formula & space group & method & remark & result \\
\hline
β-NaFeO2-type MgSiN$_{2}$(100) with a RuAl(110) overlayer & - & ML-r²SCAN+rVV10 & this method failed a lab check & interface separation energy 2.35 J/m² \\
Tl$_{2}$Ru$_{2}$S$_{7}$ & Fdd2 & ML-HSE06 hybrid DFT & - & estimated electronic band gap 1.03 eV \\
FeAl/GaAs(100) Schottky junction & - & ML-r2SCAN meta-GGA & - & specific interfacial energy 1.02 J/m² \\
SrY$_{12}$Ge$_{7}$MoO$_{2}$ & Pmm2 & ML-HSE06 hybrid DFT & - & estimated electronic band gap 0.00 eV \\